Surrogate-model predictions

| formula | symmetry | case | method | remark | result |
|---|---|---|---|---|---|
| 4H-silicon carbide | P63mc, No. 186 | Sc–vacancy pair moving on the Si sublattice, triply negative | ML-r2SCAN | - | migration barrier 3.79 eV |
| monoclinic zirconia | - | vacancy on the Zr sublattice neighboring O-site Si (V_Zr–Si_O) | ML-estimated HSE06 | shallow levels aren't counted | (2+/4+) level's depth below the conduction band minimum 2.99 eV |
| tetragonal rutile tin dioxide | - | C in an interstitial position neighboring Sn-site Cu (C_i–Cu_Sn) | surrogate HSE06 | - | pair binding energy (positive if bound) for (Cu_Sn-C_i)^- from Cu_Sn^3- + C_i^2+ 4.5 eV |
| HfO2 | Pca21 | P on O's site next to interstitial O | ML-estimated HSE06 | - | pair binding energy (positive if bound) for (P_O-O_i)^+ from P_O^3+ + O_i^2- 3.27 eV |
| β-Ga2O3 | C2/m | interstitial C next to interstitial O | surrogate HSE06 | - | pair binding energy (positive if bound) for (C_i-O_i)^0 from C_i^0 + O_i^0 2.39 eV |
| beta-silicon nitride | P63/m, No. 176 | O in an interstitial position neighboring Si-site Na (O_i–Na_Si) | ML-HSE06 | - | pair binding energy (positive if bound) for Fermi level at the conduction band minimum -1.67 eV |
| cubic indium oxide | - | H in an interstitial position neighboring O-site Te (H_i–Te_O) | ML-predicted HSE06 | - | pair binding energy (positive if bound) for (Te_O-H_i)^7+ from Te_O^6+ + H_i^+ -1.57 eV |
| corundum (alumina) | - | vacancy on the O sublattice neighboring Al-site Na (V_O–Na_Al) | ML-HSE06 | shallow levels aren't counted | (0/+) level's depth below the conduction band minimum 7.37 eV |
| tetragonal germanium dioxide | - | O-site Cl neighboring Ge-site Ag (Cl_O–Ag_Ge) | estimated HSE06 | shallow levels aren't counted | (2-/-) level relative to the valence band maximum 1.7 eV |
| C54 titanium disilicide | Fddd, No. 70 | F_i diffusion | ML-predicted r2SCAN | - | migration barrier 0.81 eV |
| h-BN | P63/mmc | Cu on B's site next to interstitial C | ML-estimated HSE06 | shallow levels aren't counted | (-/0) level's depth below the conduction band minimum 2.87 eV |
| zinc-blende gallium arsenide | F-43m, No. 216 | Ga-site Mg neighboring Ga-site Mg (Mg_Ga–Mg_Ga) | surrogate HSE06 | shallow levels aren't counted | (2-/-) level relative to the valence band maximum 0.27 eV |
| anatase (titanium dioxide) | - | Ti-site Y neighboring O-site C (Y_Ti–C_O) | ML-HSE06 | shallow levels aren't counted | (+/3+) level relative to the valence band maximum 3.17 eV |
| 2H-MoS2 | P63/mmc | Cl on S's site next to F on S's site | surrogate HSE06 | - | pair binding energy (positive if bound) for Fermi level at the conduction band minimum 0.47 eV |
| wurtzite aluminum nitride | - | Ni in an interstitial position neighboring N-site Se (Ni_i–Se_N) | ML-predicted HSE06 | - | pair binding energy (positive if bound) for Fermi level at the valence band maximum -1.04 eV |
| alpha-germanium | - | Te on a lattice site neighboring In on a lattice site (Te_Ge–In_Ge) | ML-predicted HSE06 | - | pair binding energy (positive if bound) for neutral defects 1.63 eV |